# Machine-learning estimates for possibly hypothetical materials (not calculations)

Crystal & Space group & System & Functional & Average electron effective mass [m0] \\
\hline
monoclinic Ba4Na2Cd2SnBi4 & C2/c & - & ML-r2SCAN+rVV10 & 0.273 \\
monoclinic Sr3Hf3MoN8 & C2/m & - & ML-r2SCAN meta-GGA & 0.55 \\
triclinic Cs2TlTiBr6 & P-1 & - & ML-r2SCAN+rVV10 & 3.5 \\
orthorhombic Rb2Te3S4 & Fddd & - & ML-r2SCAN meta-GGA & 0.70 \\
orthorhombic CrO & Immm & - & ML-r2SCAN meta-GGA & 1.12 \\
CaY2PN4F & I4/mcm & - & ML-r2SCAN meta-GGA & 0.87 \\
monoclinic SnSe15S32 & Cm & carriers: electrons & ML-HSE06 with spin-orbit coupling where it matters, over all directions & 0.91 \\
orthorhombic SrFeSnO4 & Imma & - & ML-r2SCAN+U & 0.38 \\